Learned estimates of DFT results (not first-principles results)

Compound, Functional, Remark, Result
amorphous Sc0.52Al0.35Si0.13O1.56, ML-HSE06, a learned potential made the glass, estimated energy gap including band tails 5.35 eV
amorphous Ga22Sb9Te60Si9, ML-r²SCAN+D3, a learned potential made the glass, estimated band gap excluding tail states 1.22 eV